Surrogate-model predictions for real and hypothetical materials:

According to ML-r2SCAN with HSE06 band edges, the Ta2Co/SiGe(110) contact (remark: this method failed a lab check) has an n-type Schottky barrier height of 0.65 eV. At the ML-hybrid DFT (HSE06) level, substitutional fluorine on the oxygen site in Ca2TiSnSi2O10 (P-1, No. 2) (remark: further charges may be stable) shows a (+1/0) donor level above the valence band of 3.94 eV. At the ML-DFT (r2SCAN) level, Sr3TeSe3O3 (P2_1/c, No. 14) shows an optical dielectric constant of 5.61. At the ML-DFT (r2SCAN) level, Lu2HgS4(310) surface (Fd-3m, No. 227) shows an E_surf of 0.68 J m⁻². According to ML-r2SCAN+rVV10 with HSE06 band edges, Cu(111) in contact with NaTaO3(001) has an n-type Schottky barrier height of 0.22 eV. At the ML-DFT (r2SCAN) level, DyCuW2O8 (P2/c, No. 13) (at 300 K) shows a phonon thermal conductivity of the isotopically pure crystal of 1.53 W m-1 K-1. According to ML-r2SCAN on a learned potential's paths, Ni_i migration in InNi3 (Pm-3m, No. 221) (path: the easiest) has a migration energy barrier of 0.30 eV. At the ML-r2SCAN+rVV10 with HSE06 band edges level, substitutional thallium on the mercury site in Cu2HgSiTe3Se (Cm, No. 8) (remark: further charges may be stable) shows a (0/-1) acceptor level above the valence band of 0.35 eV. At the ML-r2SCAN+rVV10 with HSE06 band edges level, Ni(111) in contact with ZrO2-terminated BaZrO3(001) shows an n-type Schottky barrier height of 1.85 eV. At the ML-DFT (r2SCAN) level, the (101) surface of Ca3Ag4Au3 (P21/m) shows an E_vac − EF of 3.41 eV. According to ML-r2SCAN+rVV10, Au2TeF8 (P2/c, No. 13) has a hole mass of 3.3 m₀. At the ML-r2SCAN+rVV10 level, C6H6AgNO2 (P2_1/c, No. 14) shows an estimated band gap Eg of 2.74 eV. According to ML-hybrid DFT (HSE06), substitutional aluminum on the carbon site in boron carbide (B4C) (R-3m, No. 166) (remark: further charges may be stable) has a (0/-1) acceptor level above the valence band of 1.95 eV. According to ML-r2SCAN+rVV10, Na4BeP2 (I-4, No. 82) has a bulk modulus K of 34.0 GPa. At the ML-DFT (r2SCAN) level, Sr3BeO4(0001) surface (R-3c, No. 167) shows an ionisation energy of 3.87 eV. According to ML-DFT (r2SCAN), Pt2Pd3(110) surface (C2/c, No. 15) has an E_vac − EF of 5.08 eV. According to ML-DFT (r2SCAN), the Ti_Be + Be_Ti antisite pair in Ti4Be5Si3 (P2/m, No. 10) (charge: 0) has a swap energy ΔE_swap for two nearby atoms of 2.71 eV. According to ML-DFT (r2SCAN), FeGa2N (Cmcm, No. 63) has a formation energy from the elements of -0.08 eV/atom. At the ML-r2SCAN with HSE06 band edges level, K on Ba's site in Ba7SrO8 (Pm) (remark: further charges may be stable) shows a (0/-1) acceptor level above the valence band of 0.41 eV. According to ML-RPBE, Sc3Ga4(114) surface (I4/mmm, No. 139) has a RPBE-calculated hydrogen adsorption energy ΔE_H* of -0.60 eV. According to ML-DFT (r2SCAN), Mg2MnWN4(011) surface (Pmma, No. 51) has an ionisation energy of 3.37 eV. According to ML-r2SCAN+rVV10, amorphous tantalum aluminum hafnium oxide (Al/(Ta+Al+Hf) = 0.17, Hf/(Ta+Al+Hf) = 0.17) (remark: a learned potential made the glass) has a formation energy relative to the pure elements of -3.16 eV/atom. According to ML-r2SCAN+rVV10, Al(111) in contact with W2C(101) (remark: this method failed a lab check) has a work of separation (WoS) of 3.41 J m⁻². At the ML-hybrid DFT (HSE06) level, substitutional silicon on the aluminum site in GaAlO3 (Pna2_1, No. 33) (remark: further charges may be stable) shows a (+1/0) donor level above the valence band of 5.28 eV. At the ML-DFT (r2SCAN) level, CaAcTiAlO6 (Cc, No. 9) (temperature: 300) shows a lattice contribution to the thermal conductivity at 300 K (directional average, single isotope per element, r2SCAN + BTE) of 3.7 W m-1 K-1. According to ML-DFT (r2SCAN), RhSb on CdZnTe2(001) has an interfacial energy σ of 0.83 J m⁻². At the ML-hybrid DFT (HSE06) level, a missing beryllium atom in Zn3BeSe4 (I-42m, No. 121) (remark: further charges may be stable) shows a (0/-1) acceptor level above the valence band of 0.63 eV. At the ML-DFT (r2SCAN) level, the crystalline AgTi–a-ZrO2 interface, with 2 O/nm² at the interface (remark: a learned potential made the glass; this method failed a lab check) shows a Φm,eff of 3.65 eV. At the ML-DFT (r2SCAN) level, ZnCu5 (Cmmm, No. 65) shows a plasma frequency ωp of 8.80 eV. According to ML-r2SCAN+rVV10, BiInO2(OH)2 (Cm, No. 8) has a shear modulus of 27.9 GPa. According to ML-r2SCAN+D3, amorphous Si13Ge7Se80 (remark: a learned potential made the glass) has an estimated gap without tail states of 1.84 eV. According to ML-r2SCAN+rVV10, CsRbAt2Br4 (P3, No. 143) has an effective mass of electrons of 1.01 m₀.